According to ML-r2SCAN+rVV10, LaIr₃(0001) surface in P3̄ has a work function of 2.72 eV.